A fitted model's guesses (not first-principles results)

melt-quenched amorphous Si0.74Ta0.2Ti0.06O1.58N0.347 was studied in ML-r2SCAN meta-GGA (remark: a learned potential made the glass), where its per-atom formation energy equals -2.5 eV per atom.

melt-quenched amorphous 88.9SiO2–11.1Al2O3 (mol%) was studied in ML-r2SCAN meta-GGA (remark: a learned potential made the glass), where its per-atom formation energy equals -2.9 eV per atom.

amorphous Ge23Si11S66 was studied in ML-r²SCAN+D3 (remark: a learned potential made the glass), where its per-atom formation energy equals -0.4 eV per atom.

amorphous As52Mg36Ti12 oxynitride with 7% N was studied in ML-r2SCAN meta-GGA (remark: a learned potential made the glass), where its per-atom formation energy equals -2.3 eV per atom.

melt-quenched amorphous Ge49Ga10Se29As12 was studied in ML-r²SCAN+D3 (remark: a learned potential made the glass), where its per-atom formation energy equals -0.1 eV per atom.

Within ML-r²SCAN+D3, melt-quenched amorphous Sn15Ge17S68 (remark: a learned potential made the glass) is found to have a per-atom formation energy of -0.3 eV per atom.

melt-quenched amorphous Si0.8Y0.11Ti0.09O1.055N0.593 was studied in ML-r2SCAN meta-GGA (remark: a learned potential made the glass), where its per-atom formation energy equals -2.3 eV per atom.

Within ML-r2SCAN meta-GGA, amorphous Si56Mg32Ti12 oxynitride with 23% N (remark: a learned potential made the glass) is found to have a per-atom formation energy of -2.5 eV per atom.

Within ML-r²SCAN+D3, melt-quenched amorphous As40Ge7Se40Te13 (remark: a learned potential made the glass) is found to have a per-atom formation energy of 0.0 eV per atom.

Within ML-r2SCAN meta-GGA, melt-quenched amorphous Al0.59Si0.41O1.117N0.392 (remark: a learned potential made the glass) is found to have a per-atom formation energy of -2.5 eV per atom.

Within ML-r²SCAN+D3, melt-quenched amorphous As40Sb14S46 (remark: a learned potential made the glass) is found to have a per-atom formation energy of -0.1 eV per atom.

amorphous Ge55Mg45 oxynitride with 20% N was studied in ML-r2SCAN meta-GGA (remark: a learned potential made the glass), where its per-atom formation energy equals -2.1 eV per atom.

Within ML-r²SCAN+D3, melt-quenched amorphous Ge18Si3Se79 (remark: a learned potential made the glass) is found to have a per-atom formation energy of -0.1 eV per atom.

Within ML-r2SCAN meta-GGA, melt-quenched amorphous Si0.95Mg0.05O1.593N0.238 (remark: a learned potential made the glass) is found to have a per-atom formation energy of -2.6 eV per atom.

Within ML-r2SCAN meta-GGA, melt-quenched amorphous 87Ta2O5–13Sc2O3 (mol%) (remark: a learned potential made the glass) is found to have a per-atom formation energy of -2.9 eV per atom.

Within ML-r²SCAN+D3, amorphous Ge20Si14Sb9Te35Se22 (remark: a learned potential made the glass) is found to have a per-atom formation energy of -0.1 eV per atom.

Within ML-r²SCAN+D3, amorphous Sn29Si25Te46 (remark: a learned potential made the glass) is found to have a per-atom formation energy of 0.0 eV per atom.

melt-quenched amorphous 72.6SiO2–15.9Ta2O5–11.5Sc2O3 (mol%) was studied in ML-r2SCAN meta-GGA (remark: a learned potential made the glass), where its per-atom formation energy equals -3.0 eV per atom.

melt-quenched amorphous Ge0.78Ta0.13Al0.09O1.23N0.527 was studied in ML-r2SCAN meta-GGA (remark: a learned potential made the glass), where its per-atom formation energy equals -1.8 eV per atom.

Within ML-r²SCAN+D3, melt-quenched amorphous As14Ge13Si13S60 (remark: a learned potential made the glass) is found to have a per-atom formation energy of -0.4 eV per atom.

melt-quenched amorphous 49.6Al2O3–41.9SiO2–5.4Sc2O3–3.1MgO (mol%) was studied in ML-r2SCAN meta-GGA (remark: a learned potential made the glass), where its per-atom formation energy equals -3.1 eV per atom.

Within ML-r2SCAN meta-GGA, amorphous As96La4 oxide (remark: a learned potential made the glass) is found to have a per-atom formation energy of -1.8 eV per atom.

melt-quenched amorphous Si0.39Ta0.31Sr0.3O1.281N0.383 was studied in ML-r2SCAN meta-GGA (remark: a learned potential made the glass), where its per-atom formation energy equals -2.6 eV per atom.

Within ML-r²SCAN+D3, amorphous As12Si10O69Se9 (remark: a learned potential made the glass) is found to have a per-atom formation energy of -2.1 eV per atom.

non-crystalline Si23.37Ta10.31Sr0.69O50.54N15.1 was studied in ML-r2SCAN meta-GGA (remark: a learned potential made the glass), where its per-atom formation energy equals -2.4 eV per atom.

melt-quenched amorphous As26Te39Se35 was studied in ML-r²SCAN+D3 (remark: a learned potential made the glass), where its per-atom formation energy equals 0.1 eV per atom.

Within ML-r²SCAN+D3, melt-quenched amorphous As34Ge15Si12Te30Se9 (remark: a learned potential made the glass) is found to have a per-atom formation energy of 0.0 eV per atom.

Within ML-r2SCAN meta-GGA, melt-quenched amorphous 78SiO2–16.5Sc2O3–5.5Al2O3 (mol%) (remark: a learned potential made the glass) is found to have a per-atom formation energy of -3.1 eV per atom.

melt-quenched amorphous Sb45Se55 was studied in ML-r²SCAN+D3 (remark: a learned potential made the glass), where its per-atom formation energy equals -0.2 eV per atom.

melt-quenched amorphous 76.3MgO–15.6Al2O3–8.1SiO2 (mol%) was studied in ML-r2SCAN meta-GGA (remark: a learned potential made the glass), where its per-atom formation energy equals -2.9 eV per atom.

melt-quenched amorphous Te34As10Ga4Se52 was studied in ML-r²SCAN+D3 (remark: a learned potential made the glass), where its per-atom formation energy equals 0.0 eV per atom.

Within ML-r²SCAN+D3, melt-quenched amorphous Ge34Ga6Si5Se55 (remark: a learned potential made the glass) is found to have a per-atom formation energy of -0.2 eV per atom.